Output of a DFT surrogate:

When orthorhombic CdNpO4 (Cmmm) is calculated with ML-r2SCAN shifted to the HSE06 gap with spin–orbit coupling, the refractive index along the c axis at 589 nm is 2.36.
We ran ML-r2SCAN shifted to the HSE06 gap with spin–orbit coupling on monoclinic C11H18F3NO3 (P21/m) and found that its refractive index along the c axis at 589 nm is 1.56.
We ran ML-r2SCAN shifted to the HSE06 gap on LiSc(CN2)2 (Pbcn) and found that its refractive index along the c axis at 589 nm is 2.13.
When trigonal LaMoIrO6 (P-31c) is calculated with ML-r2SCAN shifted to the HSE06 gap, the refractive index along the c axis at 589 nm is 2.45.
We ran ML-r2SCAN shifted to the HSE06 gap on Li2SrNb2O7 (I4/mmm) and found that its refractive index along the c axis at 589 nm is 2.17.
We ran ML-r2SCAN shifted to the HSE06 gap on Sr2MgTe3 (Pnma) and found that its refractive index along the c axis at 589 nm is 2.62.
When orthorhombic AgHfO3 (Pmma) is calculated with ML-r2SCAN+rVV10 shifted to the HSE06 gap, the refractive index along the c axis at 589 nm is 2.79.
We ran ML-r2SCAN shifted to the HSE06 gap on orthorhombic CuPbSi2O6 (Cmcm) and found that its refractive index along the c axis at 589 nm is 1.81.